Estimates for ideal, clean interfaces

Q: What does estimated r2SCAN+rVV10 give for tetragonal MoSi2(101) on a cubic GaP(110) substrate (remark: this method failed a lab check: work of separation)?
A: The work of separation is 1.78 J/m².

Task: estimate the estimated r2SCAN+rVV10 result for orthorhombic RuGa2(111) on a hexagonal WSe2(0001) substrate.
Answer: work of separation 0.45 J/m²

Task: estimate the estimated r2SCAN+rVV10 result for fcc Al(111) on a hexagonal BaAg5(0001) substrate.
Answer: work of separation 1.88 J/m²

Q: What does estimated r2SCAN+rVV10 give for trigonal GeO2(10-10) on an orthorhombic Ge2ON2(100) substrate?
A: The work of separation is 4.04 J/m².

Q: What does estimated r2SCAN+rVV10 give for monoclinic Ag2SiS3(001) on an orthorhombic InI(010) substrate?
A: The work of separation is 0.41 J/m².

Q: What does estimated r2SCAN+rVV10 give for cubic CeO2(110) on a zinc-blende AlSb(110) substrate?
A: The work of separation is 0.85 J/m².

Q: What does estimated r2SCAN+rVV10 give for hexagonal Pm(0001) on a cubic PbSe(100) substrate (remark: this method failed a lab check: work of separation)?
A: The work of separation is 1.91 J/m².

Q: What does estimated r2SCAN+rVV10 give for half-Heusler LiZnP(110) on a tetragonal AlInAs2(100) [zincblende (110)] substrate?
A: The work of separation is 1.61 J/m².

Task: estimate the estimated r2SCAN+rVV10 result for fcc Cu(100) on an orthorhombic TiGe2(010) substrate.
Answer: work of separation 2.52 J/m²

Task: estimate the estimated r2SCAN+rVV10 result for orthorhombic Sc2Te3(001) on a cubic SrZrO3(110) substrate.
Answer: work of separation 1.42 J/m²

Task: estimate the estimated r2SCAN+rVV10 result for orthorhombic PtSi(101) on an orthorhombic IrGe(011) substrate.
Answer: work of separation 2.5 J/m²

Q: What does estimated r2SCAN+rVV10 give for P6/mmm La10Si8O3(10-10) on Pnma LaRhO3(110) (remark: this method failed a lab check: work of separation)?
A: The work of separation is 3.34 J/m².